Learned estimates of DFT results for possibly hypothetical materials (not simulated directly).

With ML-r2SCAN+rVV10, we obtain for the Sc(10-10)/1L-phosphorene junction an unrelaxed work of separation W_sep of 5.65 J/m^2.
With ML-r2SCAN+rVV10, we obtain for Sn4LiSe5 [C2/m] a bulk modulus of 51.7 GPa.
With ML-HSE, we obtain for Vac_N in WScN3 [P63/mmc] (remark: further charges may be stable) a (+/0) level relative to the valence band maximum of 1.46 eV.
With ML-r²SCAN, we obtain for InAgPdNi [F-43m] a plasma energy of 6.60 eV.
With ML-r²SCAN, we obtain for La2O3 [P-3m1] (300 K) a lattice contribution to thermal conductivity in the isotopically pure limit of 4.1 W/m-K.
Calculations on a (311)-oriented Ta2Hf surface [Fd-3m] with ML-RPBE yield a CO adsorption energy (RPBE) of -3.25 eV.
With ML-r2SCAN with HSE06's shift, we obtain for yttrium strontium lutetium oxynitride glass (Sr/(Y+Sr+Lu) = 0.12, Lu/(Y+Sr+Lu) = 0.12, N/(N+O) = 0.5) (remark: a learned potential made the glass; this method failed a lab check) a predicted Tauc bandgap Eg of 2.81 eV.
Calculations on Si0.45Al0.42Sr0.13O1.66 glass with an ML model of a learned potential yield a mass density (ρ) of 2.76 g/cm3.
With an ML model of the study of adsorption in HSE06 (starting from r2SCAN's structures), we obtain for a (110)-oriented Dy4AsS3 surface [Pm-3m] an adsorption energy E_ads of H at the HSE06 level of -0.29 eV.
With ML-r2SCAN+rVV10, without spin-orbit coupling, averaged at 300 K, over all directions, we obtain for Bi2Ti3NaKO10 [I-4m2] a ⟨mh*⟩ of 1.90 m_e.
With ML-r²SCAN, we obtain for PdNiCa2 [Pmc21] a plasma energy of 2.45 eV.
With ML-HSE06 + spin-orbit coupling, we obtain for the junction between In0.9375Ga0.0625As and Al0.5Ga0.5As0.25Sb0.75, (001) orientation, at the in-plane lattice constant of GaSb (remark: this method failed a lab check) a band offset VBM(In0.9375Ga0.0625As) − VBM(Al0.5Ga0.5As0.25Sb0.75) of -0.29 eV.
With ML-r²SCAN, we obtain for amorphous Ge63O27C10 at 1.996 g/cm³ (remark: a learned potential made the glass) a static dielectric constant of 17.4.
Calculations on CsCl-type KBr with ML-HSE yield a predicted energy gap of 5.40 eV.
With ML-r²SCAN, we obtain for Sn3TaBa [I4mm] a resistivity ρ at 300 K of 41.9 uOhm cm.
Calculations on MoPbLiF6 [P-31c] with ML-r2SCAN+U yield a hole mass of 4.1 m_e.
With ML-RPBE, we obtain for the (10-110) surface of BaCaTi8S16 [R-3m] an E_ads(H) from RPBE of 0.11 eV.
Calculations on O vacancy in BiPO4 [P63/mmc] with ML-HSE (remark: further charges may be stable) yield a (0/-) level relative to the valence band maximum of 4.09 eV.
Calculations on germanium-site dysprosium in triclinic GeK2Se3 [P-1] with ML-r2SCAN+rVV10 with HSE06 band edges (remark: further charges may be stable; 4f levels left out) yield a (0/-) level relative to the valence band maximum of 1.20 eV.
Calculations on Si0.48Ta0.3Mg0.13Sc0.09O1.975 glass with an ML model of a learned potential yield a mass density (ρ) of 4.15 g/cm3.
Calculations on Ge26H30Co2Cl16O6 [P-1] with ML-r2SCAN+rVV10 yield an effective mass of electrons of 9.9 m_e.
Calculations on In13Ir4 [P4mm] with ML-revTPSS yield a formation energy from the elements of -0.21 eV per atom.
With ML-r²SCAN, we obtain for the (10-2) surface of SrCd(SeO4)2 [P21/c] (from the bulk band edges) an ionization potential (IP) of 8.14 eV.
With ML-HSE, we obtain for VFeO4 [P2/c] an ion-clamped dielectric constant of 7.09.
With ML-r²SCAN, we obtain for a Hf5Si3/InAlP2(001) Schottky contact a γ_int of 0.09 J/m^2.
Calculations on Rh and Ta on each other's sites in Rh3Ta [P-6m2] (charge: 0) with ML-r²SCAN yield a swap energy ΔE_swap for two nearby atoms of 1.27 eV.
With ML-HSE, we obtain for silicon lanthanum scandium oxynitride glass (La/(Si+La+Sc) = 0.4, Sc/(Si+La+Sc) = 0.08, N/(N+O) = 0.33) (remark: a learned potential made the glass) a predicted band gap including tail states of 4.19 eV.
With ML-r2SCAN+rVV10 with HSE06 band edges, we obtain for a Ni(001)/antifluorite-type Na2O(111) stack an n-type barrier height of 2.51 eV.
With ML-r²SCAN, we obtain for Se-doped Rh at 800 K a ΔG_seg at grain boundaries of -1.08 eV.
Calculations on La3Zr on amorphous Al2O3 with ML-r²SCAN (remark: a learned potential made the glass; this method failed a lab check) yield a WF_eff of 3.42 eV.
With ML-r²SCAN, we obtain for a (113)-oriented In8IrCa2 surface [P4/mmm] a workfunction of 3.83 eV.
With ML-r²SCAN, we obtain for OsMg4N4 [P-1] a rigidity modulus of 74 GPa.